According to ML-DFT-PBEsol, MgCoSc4 (Pmma, no. 51) has a resistivity ρ at 300 K of 134 uOhm cm.

According to ML-r2SCAN+rVV10, amorphous Al50Y28Si12Hf10 oxide (remark: a learned potential made the glass) has a tensile modulus of 123 GPa.

At the ML-DFT-r2SCAN level, Sr3Li2V3As3O20 (P-1) shows a static εr of 12.

According to ML-r2SCAN+rVV10 with HSE06 band edges, Pm-3n Nb3Pt(110) on F-43m BAs(111)B, fit 2 (remark: this method failed a lab check) has an n-type Schottky barrier of 1.2 eV.